Surrogate-model predictions

Within ML-estimated r²SCAN+rVV10, Im-3m Ta(110) on Fd-3m LaPt2(110) is found to have a work of separation of 3.89 J m⁻².
Within ML-estimated r²SCAN+rVV10, the Pd(110)/hexagonal CdS(10-10) interface (remark: this method failed a lab check: work of separation) is found to have a work of separation of 1.84 J m⁻².
Within ML-estimated r²SCAN+rVV10, the Ti-ended Ti5Si3(10−11)–Rh(001) interface (remark: this method has passed no lab check, and failed one on pairs that react) is found to have a work of separation of 5.87 J m⁻².
Within ML-estimated r²SCAN+rVV10, Fm-3m KCl(110) on Fm-3m PbTe(110) is found to have a work of separation of 0.53 J m⁻².
Fm-3m Ni(100) on Fm-3m VN(100) was studied in ML-estimated r²SCAN+rVV10, where its work of separation equals 2.91 J m⁻².
the Rh(111)/RhSi(110) interface was studied in ML-estimated r²SCAN+rVV10, where its work of separation equals 4.07 J m⁻².
the Co2Al9(101)/InS(101) interface was studied in ML-estimated r²SCAN+rVV10 (remark: this method failed a lab check: work of separation), where its work of separation equals 1.55 J m⁻².
the TiRu(100)/Ba3P4(100) interface was studied in ML-estimated r²SCAN+rVV10 (remark: this method failed a lab check: work of separation), where its work of separation equals 3.09 J m⁻².